Approximate values from a learned model for possibly hypothetical materials (not calculations):

ML-r2SCAN run on Ho3Al6GaSn2 (I-4m2) finished: shear modulus = 46.7 GPa
ML-r2SCAN run on Ta2Ge3 (R-3) (remark: without LO-TO splitting) finished: top optical phonon = 253 cm-1
ML-r2SCAN+U and HSE06 run on Fe4 O9 Ti2 (#1) finished: static permittivity = 23.8
ML-r2SCAN+U run on Be4 O5 Sr1 (#115) finished: shear modulus = 98 GPa
ML-r2SCAN+rVV10 run on NiTiTe2 (Cmce) finished: shear modulus = 20.4 GPa
ML-r2SCAN run on Co2 Nb1 Sb2 Y1 (#31) finished: static permittivity = 27.7
ML-r2SCAN+rVV10 run on MnP-type palladium monosilicide (111)/hafnium(0001) interface (remark: this method failed a lab check) finished: work of separation = 3.96 J/m²
ML-r2SCAN run on Mg1 O3 Th1 (#1), neutral oxygen-site vacancy, μ_O at the O-rich limit finished: defect formation energy = 6.84 eV
ML-r2SCAN run on RuTc gate electrode on a-ZrO2 (remark: a learned potential made the glass) finished: unrelaxed work of separation = 2.45 J/m²
ML-HSE06+SOC run on In0.5Ga0.5As/In0.75Al0.25As0.125P0.875 on InP(001) (remark: this method failed a lab check) finished: electron barrier from the first layer into the second = 0.56 eV
ML-r2SCAN+rVV10 with HSE06 band edges run on magnesium chloride (0001) (P-3m1)/distrontium germanide (001) (Pnma) heterostructure finished: valence offset (film less substrate) = -6.28 eV
ML-r2SCAN run on Au36 Fe2 Mn21 Ni1 (#65) finished: phonon-limited resistivity at 300 K = 15.4 μΩ cm
ML-HSE06+SOC run on InAs0.8125Sb0.1875/AlAs0.1875Sb0.8125 (substrate: GaSb(001)) (remark: this method failed a lab check) finished: electron barrier from the first layer into the second = 1.27 eV
ML-r2SCAN run on Ge3 Mg7 N2(103) (#139) finished: work function = 3.41 eV
ML-r2SCAN+rVV10 with HSE06 band edges run on ruthenium aluminide (100) (Pm-3m)/zirconium silicate (100) (I4_1/amd) interface (remark: this method failed a lab check) finished: electron barrier = 2.05 eV
ML-HSE06 run on Cd2SeS (P63/mmc) finished: predicted band gap = 1.19 eV